# Predictions of a model fitted to DFT for real and hypothetical materials (not simulated directly)

amorphous Ga13Sb10S77 by ML-r2SCAN+rVV10 (remark: a learned potential made the glass) → Young's modulus 18.8 GPa
amorphous SnO₂–In₂O₃–SiO₂–Ga₂O₃ (69 mol% SnO₂, 14.9 mol% In₂O₃, 11.9 mol% SiO₂, 4.2 mol% Ga₂O₃) by ML-r2SCAN+rVV10 (remark: a learned potential made the glass) → Young's modulus 116 GPa
amorphous Al₂O₃-Y₂O₃-La₂O₃ (molar ratio 71:21:8) by ML-r2SCAN+rVV10 (remark: a learned potential made the glass) → Young's modulus 125 GPa
amorphous SnO₂-TeO₂ (molar ratio 62:38) by ML-r2SCAN+rVV10 (remark: a learned potential made the glass) → Young's modulus 83 GPa
amorphous Sb18Ge4Se60S18 by ML-r2SCAN+rVV10 (remark: a learned potential made the glass) → Young's modulus 15.6 GPa
amorphous In62Pb25Ge13 oxide by ML-r2SCAN+rVV10 (remark: a learned potential made the glass) → Young's modulus 68 GPa
amorphous Sn81Lu12Al7 oxide by ML-r2SCAN+rVV10 (remark: a learned potential made the glass) → Young's modulus 129 GPa
amorphous Ti43In39Se18 by ML-r2SCAN+rVV10 (remark: a learned potential made the glass) → Young's modulus 67 GPa
amorphous Sb47Ti29Te24 by ML-r2SCAN+rVV10 (remark: a learned potential made the glass) → Young's modulus 42.5 GPa
amorphous SiO₂-MgO (molar ratio 83:17) by ML-r2SCAN+rVV10 (remark: a learned potential made the glass) → Young's modulus 72 GPa
amorphous Ge₄₇Te₃₇Si₁₆ by ML-r2SCAN+rVV10 (remark: a learned potential made the glass) → Young's modulus 41.8 GPa
amorphous ZrO₂–TiO₂–SiO₂–Y₂O₃ (48.4 mol% ZrO₂, 25.8 mol% TiO₂, 18.3 mol% SiO₂, 7.5 mol% Y₂O₃) by ML-r2SCAN+rVV10 (remark: a learned potential made the glass) → Young's modulus 118 GPa
amorphous Al₂O₃-TiO₂-La₂O₃ (molar ratio 73.6:18.2:8.2) by ML-r2SCAN+rVV10 (remark: a learned potential made the glass) → Young's modulus 141 GPa
amorphous Al55Ge29Bi16 oxide by ML-r2SCAN+rVV10 (remark: a learned potential made the glass) → Young's modulus 99 GPa
amorphous Si45Ga43Ni12 oxide by ML-r2SCAN+rVV10 (remark: a learned potential made the glass) → Young's modulus 74 GPa
amorphous Te₆₉P₂₅Ge₆ by ML-r2SCAN+rVV10 (remark: a learned potential made the glass) → Young's modulus 20.4 GPa